{"compound": "NaSbO2F2", "space_group": "P21/c", "method": "ML-r2SCAN and HSE06", "electronic permittivity": 2.56}
{"compound": "ordered HgAs1.5P0.5", "space_group": "#5", "method": "ML-DFT (r2SCAN)", "electronic permittivity": 14.9}
{"compound": "molybdenum trioxide", "space_group": "#193", "method": "ML-hybrid DFT (HSE06)", "electronic permittivity": 5.74}
{"compound": "Fe2YBaO5", "space_group": "#123", "method": "ML-hybrid DFT (HSE06)", "electronic permittivity": 6.13}
{"compound": "C5H9O2N", "space_group": "#14", "method": "ML-hybrid DFT (HSE06)", "electronic permittivity": 2.38}
{"compound": "PtSeS", "space_group": "#11", "method": "ML-hybrid DFT (HSE06)", "electronic permittivity": 14.4}
{"compound": "V2Sr3Si3O12", "space_group": "#230", "method": "ML-hybrid DFT (HSE06)", "electronic permittivity": 3.35}
{"compound": "Be2Mg3Lu4B6O20", "space_group": "#8", "method": "ML-B3LYP", "electronic permittivity": 3.02}
{"compound": "B2GeO5", "space_group": "#2", "method": "ML-DFT (r2SCAN)", "electronic permittivity": 2.97}
{"compound": "Co4Cd2YLiS8", "space_group": "#9", "method": "ML-DFT (r2SCAN)", "electronic permittivity": 6.95}
{"compound": "Y5La3O8I4Br4", "space_group": "#35", "method": "ML-DFT (r2SCAN)", "electronic permittivity by r2SCAN": 4.08}
{"compound": "Li2P2S6", "space_group": "#12", "method": "ML-hybrid DFT (HSE06)", "electronic permittivity": 4.51}
{"compound": "MnLi2RaAs2", "space_group": "#5", "method": "ML-hybrid DFT (HSE06)", "electronic permittivity": 8.1}
{"compound": "Cs3MnSeO7P", "space_group": "#11", "method": "ML-hybrid DFT (HSE06)", "electronic permittivity": 2.54}
{"compound": "RbRu(C2S4)2·2H2O", "space_group": "#12", "method": "ML-r2SCAN+U and HSE06", "electronic permittivity": 3.73}
{"compound": "NpIn2Cl4F2", "space_group": "#12", "method": "ML-DFT (r2SCAN)", "electronic permittivity": 3.84}
{"compound": "VO(PO4)", "space_group": "P21/c", "method": "ML-DFT (r2SCAN)", "electronic permittivity by r2SCAN": 4.07}
{"compound": "Be7Si2O11", "space_group": "#21", "method": "ML-hybrid DFT (HSE06)", "electronic permittivity": 2.83}
{"compound": "Zn5Si2N6", "space_group": "#15", "method": "ML-HSE06, on the structure from r2SCAN", "electronic permittivity in HSE06": 5.15}
{"compound": "Ce4Mg4W3S8O10", "space_group": "C2", "method": "ML-hybrid DFT (HSE06)", "electronic permittivity": 5.38}
{"compound": "Ge2MgC6", "space_group": "#136", "method": "ML-DFT (r2SCAN)", "electronic permittivity by r2SCAN": 6.77}
{"compound": "Li2SiB3", "space_group": "#166", "method": "ML-DFT (r2SCAN)", "electronic permittivity": 7.19}
{"compound": "PdCoS12F4", "space_group": "#33", "method": "ML-r2SCAN and r2SCAN+rVV10", "electronic permittivity": 4.87}
{"compound": "Nb8CrPr7O32", "space_group": "#5", "method": "ML-hybrid DFT (HSE06)", "electronic permittivity": 4.36}
{"compound": "SrTlF3", "space_group": "#62", "method": "ML-r2SCAN and r2SCAN+rVV10", "electronic permittivity": 2.74}
{"compound": "MgNaBrF2", "space_group": "#62", "method": "ML-DFT (r2SCAN)", "electronic permittivity by r2SCAN": 2.45}
{"compound": "Ag3InAs8", "space_group": "P1", "method": "ML-hybrid DFT (HSE06)", "electronic permittivity": 13.3}
{"compound": "copper(II) fluorosulfate", "space_group": "#160", "method": "ML-r2SCAN and r2SCAN+rVV10", "electronic permittivity": 2.57}
{"compound": "Hf2GdLaO7", "space_group": "#74", "method": "ML-hybrid DFT (HSE06)", "electronic permittivity": 4.07}
{"compound": "langbeinite-type W3Mg2Rb2O12", "method": "ML-hybrid DFT (HSE06)", "electronic permittivity": 2.66}
{"compound": "PbLiKF6", "space_group": "#163", "method": "ML-hybrid DFT (HSE06)", "electronic permittivity": 2.02}
{"compound": "HgZrRb4F10", "space_group": "#167", "method": "ML-HSE06, on the structure from r2SCAN", "electronic permittivity in HSE06": 2.11}